Formula  Symmetry  System  Functional  Result
MgLa2S4  Fd-3m  -  ML-r2SCAN  average LTC at room temperature excluding isotope scattering, from r2SCAN Boltzmann transport calculations 4.6 W/m-K
In2Ga2Bi3I15  R-3  at 300 K  ML-r2SCAN+rVV10  isotopically pure κph 0.247 W/m-K
As4 Cs2 In2 K2 Mg1  Pccm  -  ML-r2SCAN  average LTC at room temperature excluding isotope scattering, from r2SCAN Boltzmann transport calculations 0.74 W/m-K
Tb2(SO4)3  R-3  -  ML-r2SCAN  average LTC at room temperature excluding isotope scattering, from r2SCAN Boltzmann transport calculations 0.79 W/m-K